compound & symmetry & theory & elastic constant (C44) [GPa] \\
\hline
Sc$_3$SiN & P4/mbm, no. 127 & ML-DFT-r2SCAN & 80.6 \\
Al$_7$S$_{10}$ & R32, no. 155 & ML-r2SCAN+rVV10 & 22.9 \\
Cu$_2$Mg$_4$SbN$_3$ & P2$_1$/c, no. 14 & ML-r2SCAN+rVV10 and r2SCAN & 50.6 \\
Cs$_6$Li$_2$Ge$_2$Pd$_9$S$_{16}$ & P3, no. 143 & ML-DFT-r2SCAN & 10.3 \\
Y$_8$SbSe$_3$O$_4$ & C2/m, no. 12 & ML-DFT-r2SCAN & 61.2 \\
Ca$_3$Na$_2$Si$_3$O$_{10}$ & C2/c, no. 15 & ML-DFT-r2SCAN & 48.9 \\
ZrSc5Al6Ag13 & C2 & ML-DFT-r2SCAN & 44.2 \\
RhCrLa$_2$S$_6$ & P2$_1$/c, no. 14 & ML-DFT-r2SCAN & 46.6 \\